{"compound": "4H SiC (10-10)/Pnma LaLuO3 (100) heterostructure", "method": "ML-r2SCAN+rVV10 with HSE06 band edges", "valence offset (film less substrate) [eV]": 2.18}
{"compound": "P-3m1 CaMg2Bi2(0001) on I4/mmm Sr2TiO4(001)", "method": "ML-r2SCAN+rVV10 with HSE06 band edges", "valence offset (film less substrate) [eV]": 3.85}
{"compound": "F-43m ZrCoBi (110)/Fm-3m SrTe (100) heterostructure", "method": "ML-r2SCAN+rVV10 with HSE06 band edges", "valence offset (film less substrate) [eV]": 1.14}
{"compound": "F-43m InP (110)/P4/nmm TmOI (001) heterostructure", "method": "ML-r2SCAN+rVV10 with HSE06 band edges", "remark": "4f levels left out", "valence offset (film less substrate) [eV]": 1.29}
{"compound": "Pm-3m SrZrO3(100) on R-3m RbLaS2(0001)", "method": "ML-r2SCAN+rVV10 with HSE06 band edges", "valence offset (film less substrate) [eV]": -2.58}
{"compound": "Pnma SrSnO3 (010)/I-42d CaGeN2 (001) heterostructure", "method": "ML-r2SCAN+rVV10 with HSE06 band edges", "valence offset (film less substrate) [eV]": -1.58}
{"compound": "Fm-3m Na2Te (110)/Pnma YCrO3 (001) heterostructure", "method": "ML-r2SCAN+rVV10 with HSE06 band edges", "valence offset (film less substrate) [eV]": 0.67}
{"compound": "R-3m Cs2O (0001)/I4_1/a NbO2 (100) heterostructure", "method": "ML-r2SCAN+rVV10 with HSE06 band edges", "valence offset (film less substrate) [eV]": 0.50}
{"compound": "P-3m1 BaMg2Sb2 (0001)/Pmn2_1 Cu3AsS4 (010) heterostructure", "method": "ML-r2SCAN+rVV10 with HSE06 band edges", "valence offset (film less substrate) [eV]": 0.41}
{"compound": "P-3m1 HfS2 (0001)/P-3m1 SrZn2P2 (0001) heterostructure", "method": "ML-r2SCAN+rVV10 with HSE06 band edges", "valence offset (film less substrate) [eV]": -1.40}
{"compound": "R-3m B6As (0001)/Pnnm RuSb2 (110) heterostructure", "method": "ML-r2SCAN+rVV10 with HSE06 band edges", "valence offset (film less substrate) [eV]": -1.29}
{"compound": "R-3m YOF(0001) on Pm-3m BaSnO3(100)", "method": "ML-r2SCAN+rVV10 with HSE06 band edges", "valence offset (film less substrate) [eV]": -0.42}
{"compound": "Cmcm La3TaO7(100) on P63/mmc MoTe2(0001)", "method": "ML-r2SCAN+rVV10 with HSE06 band edges", "valence offset (film less substrate) [eV]": 0.05}
{"compound": "R-3 ZnPtF6 (01-12)/P6_3/mmc SrIn2P2 (10-10) heterostructure", "method": "ML-r2SCAN+rVV10 with HSE06 band edges", "valence offset (film less substrate) [eV]": -3.77}
{"compound": "Pnma GdAlO3 (001)/Fm-3m CaO (100) heterostructure", "method": "ML-r2SCAN+rVV10 with HSE06 band edges", "remark": "4f levels left out", "valence offset (film less substrate) [eV]": -0.98}
{"compound": "R-3 NiTiO3 (0001)/F-43m InP (110) heterostructure", "method": "ML-r2SCAN+rVV10 with HSE06 band edges", "valence offset (film less substrate) [eV]": -1.64}
{"compound": "C2/m HgCdO2(11-1) on Pm-3m BaSnO3(110)", "method": "ML-r2SCAN+rVV10 with HSE06 band edges", "valence offset (film less substrate) [eV]": 0.94}
{"compound": "P2_1/c Bi2O3 (11-1)/I-42m Cu2CdSiTe4 (103) heterostructure", "method": "ML-r2SCAN+rVV10 with HSE06 band edges", "valence offset (film less substrate) [eV]": -1.65}
{"compound": "I4_1/a SrZnF4 (101)/Pnma LaInO3 (100) heterostructure", "method": "ML-r2SCAN+rVV10 with HSE06 band edges", "valence offset (film less substrate) [eV]": -2.82}
{"compound": "R-3m RbLaS2 (0001)/Fm-3m Na2O (111) heterostructure", "method": "ML-r2SCAN+rVV10 with HSE06 band edges", "valence offset (film less substrate) [eV]": -0.09}
{"compound": "Fmmm Rb2P3 (111)/C2/m ZnV2O6 (10-1) heterostructure", "method": "ML-r2SCAN+rVV10 with HSE06 band edges", "valence offset (film less substrate) [eV]": 3.10}
{"compound": "Cmc21 ZrGeTe4(010) on Fd-3m Bi2Sn2O7(110)", "method": "ML-r2SCAN+rVV10 with HSE06 band edges", "valence offset (film less substrate) [eV]": 2.45}
{"compound": "Pm-3m KTaO3 (110)/Imma SiB3 (100) heterostructure, fit 3", "method": "ML-r2SCAN+rVV10 with HSE06 band edges", "valence offset (film less substrate) [eV]": -2.64}
{"compound": "F-43m SiGe (110)/I-42d CuGaSe2 (110) heterostructure, fit 2", "method": "ML-r2SCAN+rVV10 with HSE06 band edges", "valence offset (film less substrate) [eV]": 0.74}
{"compound": "P4_2/nmc HfO2 (101)/I4_1/amd ThSiO4 (100) heterostructure", "method": "ML-r2SCAN+rVV10 with HSE06 band edges", "valence offset (film less substrate) [eV]": 0.25}
{"compound": "Pnma BaCO3(100) on Pm-3m BaSnO3(110), fit 2", "method": "ML-r2SCAN+rVV10 with HSE06 band edges", "valence offset (film less substrate) [eV]": 0.01}
{"compound": "Pca2_1 PtGeSe (010)/R-3m SrCN2 (01-12) heterostructure", "method": "ML-r2SCAN+rVV10 with HSE06 band edges", "valence offset (film less substrate) [eV]": 0.38}
{"compound": "R-3m RbDyS2 (10-14)/Cmcm CaPtO3 (110) heterostructure", "method": "ML-r2SCAN+rVV10 with HSE06 band edges", "remark": "4f levels left out", "valence offset (film less substrate) [eV]": -0.03}
{"compound": "I4_1/a BaWO4 (001)/I4/mmm Rb2HgO2 (101) heterostructure, fit 3", "method": "ML-r2SCAN+rVV10 with HSE06 band edges", "valence offset (film less substrate) [eV]": -2.06}
{"compound": "P6_3/mmc MoSe2 (0001)/I4/mmm Sr3Ti2O7 (001) heterostructure", "method": "ML-r2SCAN+rVV10 with HSE06 band edges", "valence offset (film less substrate) [eV]": 0.00}
{"compound": "Fm-3m Li2O (111)/F-43m GaP (110) heterostructure, fit 2", "method": "ML-r2SCAN+rVV10 with HSE06 band edges", "valence offset (film less substrate) [eV]": -0.32}
{"compound": "P6_3mc CdSe (10-10)/P4_2/mnm MgF2 (101) heterostructure", "method": "ML-r2SCAN+rVV10 with HSE06 band edges", "valence offset (film less substrate) [eV]": 4.58}